Machine-learning estimates, not calculations

{"formula": "diamond cubic Si", "case": "tin–manganese complex (Sn_Si–Mn_i)", "xc": "estimated HSE06", "association energy (Sn_Si^{×} + Mn_i^{•} ⇌ (Sn_Si–Mn_i)^{•}, energy released on pairing) [eV]": 0.17}
{"formula": "hexagonal La2O3", "sg": "P-3m1", "case": "In on La's site next to S on O's site", "xc": "ML-HSE06", "association energy (In_La^{×} + S_O^{••••} ⇌ (In_La–S_O)^{••••}, energy released on pairing) [eV]": 1.28}
{"formula": "α-Al2O3", "sg": "R-3c, #167", "case": "zirconium–carbon complex (Zr_Al–C_i)", "xc": "estimated HSE06", "association energy (Zr_Al^{×} + C_i′′ ⇌ (Zr_Al–C_i)′′, energy released on pairing) [eV]": 1.64}
{"formula": "beta-Ga2O3", "sg": "C2/m", "case": "Li on Ga's site next to interstitial N", "xc": "surrogate HSE06", "association energy (neutral defects, energy released on pairing) [eV]": 3.52}
{"formula": "3C-SiC", "sg": "F-43m, #216", "case": "lanthanum–beryllium complex (La_C–Be_i)", "xc": "ML-estimated HSE06", "association energy (neutral defects, energy released on pairing) [eV]": 2.57}
{"formula": "alpha-quartz SiO2", "sg": "P3221, #154", "case": "strontium–hydrogen complex (Sr_Si–H_i)", "xc": "ML-HSE06", "association energy (Sr_Si′′ + H_i′ ⇌ (Sr_Si–H_i)′′′, energy released on pairing) [eV]": -0.98}
{"formula": "monoclinic HfO2", "case": "indium–niobium complex (In_Hf–Nb_Hf)", "xc": "ML-predicted HSE06", "association energy (neutral defects, energy released on pairing) [eV]": 3.52}
{"formula": "ZB GaAs", "case": "zinc–beryllium complex (Zn_Ga–Be_i)", "xc": "surrogate HSE06", "association energy (Fermi energy at the valence band edge, energy released on pairing) [eV]": 0.94}